Surrogate-model predictions

Calculations on Zr2InN (0001) (P6_3/mmc)/germanium (110) (Fd-3m) with ML-r²SCAN+rVV10 (remark: this method failed a lab check: work of separation) yield a work of separation of 3.5 J/m².

Calculations on P-6m2 NbN(10-12) on Pm-3m Sc3InN(100) with ML-r²SCAN+rVV10 yield a work of separation of 3.6 J/m².

With ML-r²SCAN+rVV10, we obtain for LaPd3 (110) (Pm-3m)/lanthanum lutetium oxide (100) (Pnma) (remark: this method failed a lab check: work of separation) a work of separation of 2 J/m².

Calculations on a film of potassium (110) on sodium chloride (110) with ML-r²SCAN+rVV10 (remark: this method failed a lab check: a work of adhesion's change between two substrates) yield a work of separation of 0.4 J/m².

Calculations on P4132 Nb3Al2C(100) on Pnma TiSi(210) with ML-r²SCAN+rVV10 yield a work of separation of 3.4 J/m².

Calculations on Mn2Au (001) (I4/mmm)/titanium diantimonide (112) (I4/mcm) with ML-r²SCAN+rVV10 yield a work of separation of 2.5 J/m².

Calculations on chromia (01-12) (R-3c)/tungsten disulfide (0001) (P6_3/mmc) with ML-r²SCAN+rVV10 yield a work of separation of 0.4 J/m².

With ML-r²SCAN+rVV10, we obtain for silver (111) (Fm-3m)/GST (0001) (P-3m1) (remark: this method failed a lab check: work of separation) a work of separation of 0.8 J/m².

With ML-r²SCAN+rVV10, we obtain for chromium (110) (Im-3m)/LaPd3 (111) (Pm-3m) a work of separation of 3.1 J/m².

With ML-r²SCAN+rVV10, we obtain for LiPd (10-10) (P-6m2)/PdCoO2 (01-12) (R-3m) a work of separation of 2.4 J/m².

With ML-r²SCAN+rVV10, we obtain for scandium trialuminide (110) (Pm-3m)/calcium hexafluoroplatinate (01-12) (R-3) (remark: this method failed a lab check: work of separation) a work of separation of 4.5 J/m².

With ML-r²SCAN+rVV10, we obtain for bismuth oxyselenide (112) (I4/mmm)/barium trisulfide (100) (P-42_1m) a work of separation of 0.4 J/m².

With ML-r²SCAN+rVV10, we obtain for P6/mmm LaGa2(10-12) on Pm-3m SrHg(100) a work of separation of 1.6 J/m².

With ML-r²SCAN+rVV10, we obtain for Pm-3m ZrRu(111) on P-4m2 AlGaAs2(100) [zincblende (110)] (remark: this method failed a lab check: work of separation) a work of separation of 3.1 J/m².

With ML-r²SCAN+rVV10, we obtain for R-3m As(0001) on F-43m BN(110) (remark: this method failed a lab check: work of separation) a work of separation of 0.3 J/m².

Calculations on I4/mcm Ta2B(101) on Cmc21 MoP2(111) with ML-r²SCAN+rVV10 yield a work of separation of 4.1 J/m².

Calculations on LaCuO2 (01-12) (R-3m)/lead chlorofluoride (001) (P4/nmm) with ML-r²SCAN+rVV10 yield a work of separation of 0.4 J/m².

With ML-r²SCAN+rVV10, we obtain for Pt2Ge3 (100) (Pnma)/SrTa4O11 (10-12) (P6_322) (remark: this method failed a lab check: work of separation) a work of separation of 1.1 J/m².

Calculations on ruthenium (10-11) (P6_3/mmc)/holmium monosulfide (100) (Fm-3m) with ML-r²SCAN+rVV10 yield a work of separation of 2.6 J/m².

With ML-r²SCAN+rVV10, we obtain for I4/mmm La2BiO2(103) on Pm-3m ThTe(110) a work of separation of 1.3 J/m².

Calculations on P63/mmc Ti3AlC2(0001) on Pm-3m Ba3SnO(110) with ML-r²SCAN+rVV10 yield a work of separation of 1.5 J/m².

Calculations on niobium diboride (10-11) (P6/mmm)/Nb3Pt (110) (Pm-3n) with ML-r²SCAN+rVV10 yield a work of separation of 4.2 J/m².

With ML-r²SCAN+rVV10, we obtain for LaRh (111) (Cmcm)/Gd2BiO2 (001) (I4/mmm) a work of separation of 2.1 J/m².

With ML-r²SCAN+rVV10, we obtain for Ti5Se4 (110) (I4/m)/thorium (100) (Fm-3m) a work of separation of 1.7 J/m².